Calculated results with some random noise added

Q: What does approximate HSE06 give for a complex of a single C interstitial and an interstitial O atom at nearest-neighbour separation in 4H-SiC in P63mc?
A: The binding energy for C_i(+1) + O_i(0) → C_i–O_i(+1) is 2.56 eV.

Q: What does approximate HSE06 give for the nearest-neighbour configuration of one C atom in place of a host O atom and Sr occupying one Hf site in baddeleyite-type HfO2 (remark: the host may rearrange around C_O–Sr_Hf(+1))?
A: The position of the +1/-1 level above the VBM is 3.54 eV.